Sample: RbS₄Tc. Known ML-estimated formation energy: -0.72 eV/atom.
Importantly, the ML-estimated bulk modulus K of Co4Sb2O9 is 150 GPa.
Likewise, As₂Cr (P4/nmm, No. 129) possesses an ML-estimated bulk modulus of 140 GPa.
IIRC the ML-estimated Debye characteristic temperature of BaPd13 is around 206 K.
% As₉Cu₁₁Mn₃Na₄Sm₂: ML-estimated Debye temperature = 215 K
The accepted ML-estimated elastic constant C12 of Au0.91In0.09 is 117 gigapascals.
The ML-estimated thermal conductivity κ of Pr3Ga5O12 takes the value 9.7 W/m·K.
Ba₁.₄Cu₀.₆B₄H₂O₉ (ML-estimated bandgap: 3.66 eV)
Er2Tl4Cd4Te3S8 is known to have a room-temperature ML-estimated forbidden gap of 1.60 eV.
Parameter used for Al₉As₃Ce (R32, No. 155) — ML-estimated mean atomic volume: 20.2 Å³
KTe₂ has an ML-estimated melting point of approximately 710 K.
Summary
K2Gd2P2Se9
ML-estimated band gap: 2.4 eV